ML-DFT (r2SCAN) predicts that the (10-1) surface of Al3NbO6 in P-1 has a specific surface energy of 1.31 J/m^2. ML-RPBE gives the (110) surface of Ra2CuO3 in Immm an E_ads(H) from RPBE of -1.16 eV. ML-r2SCAN+rVV10 gives Re (0001) bonded to C (0001) (graphite structure) (remark: this method failed a lab check) an interfacial cleavage energy of 0.79 J/m^2. ML-DFT (r2SCAN) predicts that the neutral niobium vacancy (V_Nb) in NbTi₇N₈ in #225 (Nb-rich) has an E_form of 1.35 eV. ML-DFT (r2SCAN) gives Ca₅GeSe₆ in #12 an electronic part of the relative permittivity (ε_el) of 6.15. ML-DFT (r2SCAN) predicts that Pt₄ThK in #191 has a room-temperature resistivity of 25.9 μΩ cm. ML-HSE06+SOC gives a GaSb₀.₉₃₇₅As₀.₀₆₂₅/In₀.₁₈₇₅Al₀.₀₆₂₅Ga₀.₇₅As₀.₅Sb₀.₅ heterostructure on a (001) InP substrate (remark: this method failed a lab check) a ΔE_v (GaAs₀.₀₆₂₅Sb₀.₉₃₇₅ relative to In₀.₁₈₇₅Al₀.₀₆₂₅Ga₀.₇₅As₀.₅Sb₀.₅) of 0.38 eV. ML-DFT (r2SCAN) gives La3PSe3 in Pnma a directionally averaged lattice thermal conductivity κ_l at room temperature for a monoisotopic composition (Peierls–Boltzmann equation, r2SCAN) of 1.98 W/mK. ML-r2SCAN+U predicts that VNb₃Mn₂O₁₂ in #7 has an electron band mass of 8.4 m0. ML-r2SCAN+rVV10 predicts that a hexagonal Ti₃Al (0001)/rhombohedral LaCuO₂ (112̄0) stack (remark: this method failed a lab check) has a work of separation (WoS) of 2.37 J/m^2. ML-DFT (r2SCAN) gives InCsRb₂F₆ in #225 a r2SCAN electronic dielectric constant of 2.07. ML-r2SCAN+U and HSE06 gives ZnDyRbP₂O₈ in #14 an electronic part of the relative permittivity (ε_el) of 2.64.